Estimated by a model fitted to DFT

1. cubic Nb3Pt (111) deposited on hexagonal AuSn (0001): estimated r²SCAN+rVV10 interfacial work of separation 3.73 J/m2
2. C2/m Sr2Ru3O10(100) on Cmcm InVO4(010): estimated r²SCAN+rVV10 (remark: this method failed a lab check: work of separation) interfacial work of separation 0.88 J/m2
3. Pm-3m ScPt(110) on Pnnm InS(010): estimated r²SCAN+rVV10 (remark: this method failed a lab check: work of separation) interfacial work of separation 2.04 J/m2
4. fcc Pt (111) deposited on tetragonal HgCdTe2 (100) [zincblende (110)]: estimated r²SCAN+rVV10 (remark: this method failed a lab check: work of separation) interfacial work of separation 1.65 J/m2